Estimated by a model fitted to DFT

| formula | theory | remark | work of separation W_sep [J m-2] |
|---|---|---|---|
| rock salt-structured NaCl(110)/Hf(0001) interface | surrogate r²SCAN+rVV10 | this method failed a lab check: a work of adhesion's change between two substrates | 0.76 |
| cubic LuMg(100)/hexagonal Ho(10-10) stack | surrogate r²SCAN+rVV10 | - | 2.32 |
| hexagonal AlN(11-20)/trigonal Cs2PtC2(10-10) stack | surrogate r²SCAN+rVV10 | - | 0.66 |
| rhombohedral Ge4As2Te7(0001)/trigonal CaZn2As2(0001) stack | surrogate r²SCAN+rVV10 | - | 0.54 |
| CsCl-type NdCd(110)/tetragonal VNi3(101) stack | surrogate r²SCAN+rVV10 | - | 3.52 |
| rhombohedral PdCoO2(01-12)/rhombohedral Ni3C(01-12) stack | surrogate r²SCAN+rVV10 | - | 2.66 |
| I4/m Nb4N5(001) on Fm-3m MgO(100) | surrogate r²SCAN+rVV10 | this method failed a lab check: work of separation | 0.76 |
| hexagonal C(0001)/tetragonal BaO2(110) stack | surrogate r²SCAN+rVV10 | this method failed a lab check: work of separation | 0.44 |